A fitted model's guesses for possibly hypothetical materials:

ML-r2SCAN+rVV10 predicts that the SrAu2O4(110) [I41/a]/BaTiO3(11-20) [R3m] interface (remark: this method failed a lab check) has a work of interfacial separation of 1.7 J/m2.
ML-r2SCAN+rVV10 predicts that the BeO(10-10) [P63mc]/ZnWO4(110) [P2/c] interface (remark: this method failed a lab check) has a work of interfacial separation of 1.0 J/m2.
ML-r2SCAN+rVV10 gives the LuIr2(110) [Fd-3m]/CaHBr(001) [P4/nmm] interface (remark: this method failed a lab check) a work of interfacial separation of 0.6 J/m2.
ML-r2SCAN+rVV10 predicts that the MoO2(100) [P42/mnm]/BaSe(100) [Fm-3m] interface (remark: this method failed a lab check) has a work of interfacial separation of 0.5 J/m2.
ML-r2SCAN+rVV10 predicts that R-3c Fe2O3(0001) on P42/mmc PtS(112) (remark: this method failed a lab check) has a work of interfacial separation of 1.4 J/m2.
ML-r2SCAN+rVV10 gives R3m InGaZnO4(11-20) on P21/m Bi2In4S9(001) (remark: this method failed a lab check) a work of interfacial separation of 1.0 J/m2.
ML-r2SCAN+rVV10 gives the LaCu2(10-11) [P6/mmm]/BN(100) [F-43m] interface (remark: this method failed a lab check) a work of interfacial separation of 2.9 J/m2.
ML-r2SCAN+rVV10 gives the Ti2O3(11-20) [R-3c]/PtSn2(110) [Fm-3m] interface, coincidence cell 2 (remark: this method failed a lab check) a work of interfacial separation of 1.0 J/m2.
ML-r2SCAN+rVV10 gives P63/mmc Zr(0001) on P3121 Te(10-10) (remark: this method failed a lab check) a work of interfacial separation of 3.0 J/m2.
ML-r2SCAN+rVV10 predicts that the NaI(100) [Fm-3m]/SrBi2Ta2O9(100) [Cmc21] interface (remark: this method failed a lab check) has a work of interfacial separation of 0.6 J/m2.
ML-r2SCAN+rVV10 predicts that the Zr2N2S(0001) [P63/mmc]/Be2C(111) [Fm-3m] interface (remark: this method failed a lab check) has a work of interfacial separation of 1.0 J/m2.
ML-r2SCAN+rVV10 gives the HgF2(111) [Fm-3m]/TiNiSn(110) [F-43m] interface (remark: this method failed a lab check) a work of interfacial separation of 3.4 J/m2.
ML-r2SCAN+rVV10 predicts that Fd-3m LaRh2(110) on C2/m Ni3Sn4(100) (remark: this method failed a lab check) has a work of interfacial separation of 3.3 J/m2.
ML-r2SCAN+rVV10 predicts that the In(110) [I4/mmm]/Ti5Al2C3(0001) [R-3m] interface (remark: this method failed a lab check) has a work of interfacial separation of 3.0 J/m2.
ML-r2SCAN+rVV10 predicts that the Nb4AlC3(0001) [P63/mmc]/SnS2(0001) [P-3m1] interface (remark: this method failed a lab check) has a work of interfacial separation of 3.5 J/m2.
ML-r2SCAN+rVV10 predicts that the Pt2Si(100) [I4/mmm]/FeAs2(101) [Pnnm] interface (remark: this method failed a lab check) has a work of interfacial separation of 2.5 J/m2.